Estimates, from a fitted model

Each compound, then its ML-estimated band gap [electron volts]
Bi$_{11}$Tl$_3$Mg$_2$Te$_{20}$: 0.23
NbLiBa$_3$O$_6$: 3.79
KTbTe4: 0.92
CeO$_{1.8}$S$_{0.2}$: 2.84
B$_{1.04}$Al$_{0.96}$Te$_3$: 1.56
Ru$_3$Bi$_2$MnSr$_4$O$_{15}$: 0.76
Mn$_2$BaSe$_3$: 2.08
Mn$_{0.15}$TePb$_{0.85}$: 0.44
Y0.98Pr0.02PO4: 8.51
La10P3H5Au4O28: 2.89
Hf2MnAg2Hg3S9: 1.67
NiGaS (No. 61): 0.82
PbY$_2$O$_4$: 3.48
RbPr2Na3O5: 4.13
Co$_2$Lu$_2$Tb$_3$ClO$_{10}$: 2.40
PdBr$_2$O$_6$: 1.83
Bi$_7$InTe$_9$Se$_3$: 0.34
Pb$_2$TlI$_5$: 2.36
Pb$_2$InCsSe$_6$: 1.48
Ti$_{0.08}$Zr$_{0.92}$O$_2$ (No. 14): 4.39
Zn$_{0.1}$Sr$_{0.9}$O: 5.07
Gd$_5$O$_{10}$Te$_{1.3}$Ir$_{0.7}$Br$_3$: 2.32
Co2.1Zn0.9P2O8: 3.93
Ca$_4$Te$_6$Cl$_6$O$_{13}$ (No. 2): 4.14
Co$_{0.3448}$Ni$_{1.3792}$H$_{2.447}$Cl: 2.47
Eu$_3$BTeO$_9$: 2.79
Mg$_{0.4}$Mn$_{0.6}$SiN$_2$ (No. 33): 3.68
In$_2$FeS$_{3.1}$Se$_{0.9}$: 1.31
KGa$_{0.08}$Sb$_{0.92}$S$_2$: 1.88
Nb$_3$Ca$_2$NaO$_{10}$: 3.66
Tb$_6$Dy$_3$Cs$_{11}$Te$_{19}$: 1.98
Bi$_2$Mn$_2$Eu: 0.16